Compound  Theory  Remark  Hole barrier from the first layer into the second [eV]
Hg0.1875Zn0.8125S0.25Se0.75/Al0.4375Ga0.5625As0.9375Sb0.0625 on a (001) Al0.1875Ga0.8125P substrate  ML-HSE06 with spin–orbit coupling  this method failed a lab check  -0.8
Si0.46875Ge0.46875Sn0.0625/Ge0.71875Si0.28125 on a (001) Ge substrate  ML-HSE06 with spin–orbit coupling  this method failed a lab check  -0.1
Hg0.4375Mg0.5625S0.5Se0.5/Cd0.1875Zn0.8125Se on a (001) Zn0.0625Cd0.9375S substrate  ML-HSE06 with spin–orbit coupling  this method failed a lab check  -0.4
In0.75Ga0.25P/GaAs0.25Sb0.75 on InP(001)  ML-HSE06 with spin–orbit coupling  this method failed a lab check  -1.0